Crystal	Method	Unrelaxed work of separation [J/m²]
ML GaSe contacted by ZrN(100)	ML-r²SCAN+rVV10	1.21
ML MoSSe (S side down) contacted by Rh(111)	ML-r²SCAN+rVV10	1.65
ML ZrS<sub>3</sub> contacted by Au(110)	ML-r²SCAN+rVV10	0.71
monolayer GeS on Zr(10-10)	ML-r²SCAN+rVV10	5.66
ML MoSi<sub>2</sub>N<sub>4</sub> contacted by Ni(111)	ML-r²SCAN+rVV10	0.52
ML MoTe<sub>2</sub> contacted by TaC(100)	ML-r²SCAN+rVV10	0.81
ML MoSe<sub>2</sub> contacted by NbSe<sub>2</sub>	ML-r²SCAN+rVV10	0.32
monolayer SnO on Rh(110)	ML-r²SCAN+rVV10	2.83
ML SnSe contacted by Pb(110)	ML-r²SCAN+rVV10	0.53
ML SnS contacted by ZrC(100)	ML-r²SCAN+rVV10	0.91
ML BiOBr contacted by NiSi<sub>2</sub>(111)	ML-r²SCAN+rVV10	0.27
ML SnSe contacted by NbS<sub>2</sub>	ML-r²SCAN+rVV10	0.49
monolayer WSi2N4 on PdTe2	ML-r²SCAN+rVV10	0.27
ML SnSe<sub>2</sub> contacted by ZrSiSe	ML-r²SCAN+rVV10	0.25
monolayer GeSe on Pt(110)	ML-r²SCAN+rVV10	3.64
ML HfS<sub>2</sub> contacted by ZrSiSe	ML-r²SCAN+rVV10	0.25
ML Bi<sub>2</sub>Se<sub>3</sub> contacted by Os(10-10)	ML-r²SCAN+rVV10	4.18
ML SnO contacted by Hf(0001)	ML-r²SCAN+rVV10	1.58
monolayer Bi2Te3 on Co(0001)	ML-r²SCAN+rVV10	1.39
monolayer ZrSe2 on 1T-TaSe2	ML-r²SCAN+rVV10	0.27
ML SnO contacted by HfTe<sub>2</sub>	ML-r²SCAN+rVV10	0.20
ML SnSe<sub>2</sub> contacted by Ti<sub>2</sub>CCl<sub>2</sub>	ML-r²SCAN+rVV10	0.23
ML ZrSe<sub>2</sub> contacted by Nb(110)	ML-r²SCAN+rVV10	2.16
ML α-In<sub>2</sub>Se<sub>3</sub> (octahedral In down) contacted by Td-MoTe<sub>2</sub>	ML-r²SCAN+rVV10	0.27
ML MoSSe (Se side down) contacted by Ru(10-11)	ML-r²SCAN+rVV10	1.54
ML PdSe<sub>2</sub> contacted by Al(111)	ML-r²SCAN+rVV10	2.28
ML PdS<sub>2</sub> contacted by Sb(01-12)	ML-r²SCAN+rVV10	0.36
monolayer GeSe on AuIn2(111)	ML-r²SCAN+rVV10	0.65
monolayer ZrS2 on Co(0001)	ML-r²SCAN+rVV10	1.44
ML α-In<sub>2</sub>Se<sub>3</sub> (tetrahedral In down) contacted by Ti(11-20)	ML-r²SCAN+rVV10	6.37
ML SnSe contacted by TiN(100)	ML-r²SCAN+rVV10	0.79
monolayer WS2 on Bi(01-12)	ML-r²SCAN+rVV10	0.34